Formula	Method	Remark	Young's modulus [GPa]
amorphous Mo0.42Ti0.31Ta0.27	ML-r2SCAN	a learned potential made the glass; the modulus is about 15% above a fully relaxed glass's	121